# A fitted model's guesses for possibly hypothetical materials (not simulated directly)

* sodium lithium oxide (NaLi17O9) (I-43m), lithium self-interstitial (Li_i): ML-DD-RSH-CAM (remark: further charges may be stable) transition level ε(+/0) measured from the VBM 7.97 eV